Within ML-r²SCAN, Li3Be12ZnNiPd4Ru in P3 is found to have an imaginary relative permittivity (2nk) at 633 nm of 13.9.

BaZnAs3 in Cmmm was studied in ML-r²SCAN+rVV10, where its interband ε2 at 1 eV equals 14.5.